Estimates, from a fitted model

# ML-estimated high-frequency dielectric constant; ML-estimated band-gap energy [eV]; ML-estimated static dielectric constant; ML-estimated formation enthalpy [eV per atom]
Al$_{0.73}$In$_{0.27}$N 4.6 3.9 10 -1.2
La$_{0.95}$Gd$_{0.05}$CoO$_{2.992}$ 6.5 0.53 24 -2.6
La$_4$Te$_2$SN$_2$ 7.4 1.5 21 -2.0
CaH4N2 2.7 4.5 6.6 -0.58
SnCdFe$_2$S$_4$ 9 1.0 22 -0.56
NaP$_2$O$_5$ 2.4 7.0 5.5 -2.4
Li$_2$SrSiSe$_4$ 5.0 3.3 11 -1.4
Sc$_2$TeS$_{5.82}$O$_{0.18}$ 6.9 1.7 15 -1.3
Al0.64In0.13Ga0.1725B0.0575N [P63mc] 4.5 4.2 11 -1.2
Al$_{0.87}$In$_{0.13}$N 4.4 4.7 10 -1.4
WMn$_2$Ba$_3$O$_9$ [P$\bar{3}$m1, #164] 5.3 1.5 25 -2.7
In$_2$Hf$_3$Sr$_6$O$_{15}$ 3.8 4.7 21 -3.2
Al0.64In0.13B0.1725C0.0575N 4.3 4.3 11 -1.2
KI$_{0.97}$Br$_{0.03}$ 2.7 6.0 4.9 -1.7
Zn$_4$Na$_4$Ge$_3$ 13 0.8 20 -0.18
CrGdS$_3$ 10 1.1 21 -1.6
Ga$_2$Eu$_2$Se$_5$ 6.3 1.9 12 -1.5
Al$_{0.64}$In$_{0.13}$Ga$_{0.2185}$B$_{0.0115}$N 4.6 4.2 10 -1.2
aluminium monoselenide 6.3 2.3 8 -1.0
YEuO$_3$ 4.0 3.9 19 -3.7
Cd$_3$MgTe$_4$ 6.5 1.9 9 -0.63
C0.94N0.06 5.9 1.8 6.1 0.06
Cu$_2$ZnSnS$_{0.71}$Se$_{3.29}$ [I$\bar{4}$, #82] 9 1.1 13 -0.50
CdMgSe$_2$ 5.0 2.8 8.0 -1.1